CsAu(IO3)4 (P1, #1)
functional: ML-r2SCAN
minimum lattice thermal conductivity: 0.48 W/(m K)

LiCuGa2Se4 (P-1, #2), (001) slab, from the bulk band edges
functional: ML-r2SCAN
electron affinity: 4.2 eV

CdTh(PO4)2 (I-4m2, #119)
functional: ML-r2SCAN shifted to the HSE06 gap
refractive index at 589 nm (across c): 1.8

C12H8RuN5S2 (P-1, #2)
functional: ML-r2SCAN+rVV10
estimated least direct gap slope with log volume: 0.1 eV

Sr2NiB10 (Pbam, #55)
functional: ML-r2SCAN
daylight through a 10 nm film: 32 %

C13H9Ru2IN4 (P2_1/m, #11)
functional: ML-r2SCAN+rVV10
distance to the next conduction band: 0.0 eV

RbPt2Te3 (R-3m, #166)
functional: ML-r2SCAN+rVV10 shifted to the HSE06 gap
efficiency of an ideal solar cell 0.5 μm thick by direct absorption: 29 %

Cs4Li3In3Rh6Se14 (I-42d, #122)
functional: ML-r2SCAN
elastic constant (C66): 20 GPa